Predictions of a model fitted to DFT for real and hypothetical materials (not first-principles results)

When amorphous Si<sub>0.36</sub>K<sub>0.33</sub>W<sub>0.18</sub>Hf<sub>0.13</sub>O<sub>1.69</sub> is calculated with ML-r2SCAN+rVV10 (remark: a learned potential made the glass), the Young's modulus is 37.9 GPa.
We ran ML-r2SCAN+rVV10 on amorphous Ba<sub>0.93</sub>B<sub>0.07</sub>O<sub>1.04</sub> (remark: a learned potential made the glass) and found that its Young's modulus is 36.0 GPa.
When amorphous La94Zr6 oxynitride with 39% N is calculated with ML-r2SCAN+rVV10 (remark: a learned potential made the glass), the Young's modulus is 69 GPa.
When amorphous Al69Te28Nb3 oxide is calculated with ML-r2SCAN+rVV10 (remark: a learned potential made the glass), the Young's modulus is 104 GPa.
We ran ML-r2SCAN+rVV10 on amorphous Si50B50 at 2.479 g/cm³ (remark: a learned potential made the glass) and found that its Young's modulus is 174 GPa.
We ran ML-r2SCAN+rVV10 on amorphous Ti58Si23Nb19 oxide (remark: a learned potential made the glass) and found that its Young's modulus is 90 GPa.
We ran ML-r2SCAN+rVV10 on amorphous Se<sub>0.54</sub>Ge<sub>0.3</sub>Te<sub>0.16</sub> (remark: a learned potential made the glass) and found that its Young's modulus is 16.3 GPa.
We ran ML-r2SCAN+rVV10 on amorphous Se<sub>0.8</sub>Sn<sub>0.11</sub>In<sub>0.05</sub>Te<sub>0.04</sub> (remark: a learned potential made the glass) and found that its Young's modulus is 16.3 GPa.
When amorphous Te<sub>0.67</sub>Se<sub>0.17</sub>Ge<sub>0.16</sub> is calculated with ML-r2SCAN+rVV10 (remark: a learned potential made the glass), the Young's modulus is 18.1 GPa.
We ran ML-r2SCAN+rVV10 on amorphous La<sub>0.71</sub>Sc<sub>0.29</sub>O<sub>x</sub> (remark: a learned potential made the glass) and found that its Young's modulus is 88 GPa.
When amorphous Al80N20 oxide is calculated with ML-r2SCAN+rVV10 (remark: a learned potential made the glass), the Young's modulus is 156 GPa.
When amorphous Ti<sub>0.33</sub>Si<sub>0.3</sub>Al<sub>0.21</sub>B<sub>0.16</sub>O<sub>1.81</sub> is calculated with ML-r2SCAN+rVV10 (remark: a learned potential made the glass), the Young's modulus is 77 GPa.
When amorphous In27Se43Te30 is calculated with ML-r2SCAN+rVV10 (remark: a learned potential made the glass), the Young's modulus is 26.1 GPa.
When amorphous Hf<sub>0.36</sub>La<sub>0.35</sub>Al<sub>0.29</sub>O<sub>1.68</sub> is calculated with ML-r2SCAN+rVV10 (remark: a learned potential made the glass), the Young's modulus is 111 GPa.
We ran ML-r2SCAN+rVV10 on amorphous silicon strontium oxynitride (Sr/(Si+Sr) = 0.18, N/(N+O) = 0.6) (remark: a learned potential made the glass) and found that its Young's modulus is 134 GPa.
When amorphous Hf68Nb25Si7 oxide is calculated with ML-r2SCAN+rVV10 (remark: a learned potential made the glass), the Young's modulus is 122 GPa.
When amorphous Ge42Al33Ta25 oxide is calculated with ML-r2SCAN+rVV10 (remark: a learned potential made the glass), the Young's modulus is 80 GPa.
We ran ML-r2SCAN meta-GGA on amorphous Si<sub>0.57</sub>W<sub>0.18</sub>Co<sub>0.18</sub>C<sub>0.07</sub> (remark: a learned potential made the glass; the modulus is about 15% above a fully relaxed glass's) and found that its Young's modulus is 171 GPa.
We ran ML-r2SCAN+rVV10 on amorphous Ti<sub>0.55</sub>Si<sub>0.35</sub>Al<sub>0.1</sub>O<sub>1.95</sub> (remark: a learned potential made the glass) and found that its Young's modulus is 88 GPa.
When amorphous B<sub>0.72</sub>Si<sub>0.13</sub>H<sub>0.09</sub>Fe<sub>0.06</sub> (2.358 g/cm3) is calculated with ML-r2SCAN+rVV10 (remark: a learned potential made the glass), the Young's modulus is 242 GPa.
When amorphous Se<sub>0.49</sub>As<sub>0.35</sub>Fe<sub>0.16</sub> is calculated with ML-r2SCAN+rVV10 (remark: a learned potential made the glass), the Young's modulus is 22.3 GPa.
When amorphous boron-carbon-hydrogen (27 at.% B, 53 at.% C and 20 at.% H, 1.558 g/cm3) is calculated with ML-r2SCAN+rVV10 (remark: a learned potential made the glass), the Young's modulus is 107 GPa.
We ran ML-r2SCAN+rVV10 on amorphous Bi79Sb21 oxide (remark: a learned potential made the glass) and found that its Young's modulus is 46.9 GPa.
We ran ML-r2SCAN+rVV10 on amorphous silicon yttrium oxynitride (Y/(Si+Y) = 0.05, N/(N+O) = 0.9) (remark: a learned potential made the glass) and found that its Young's modulus is 234 GPa.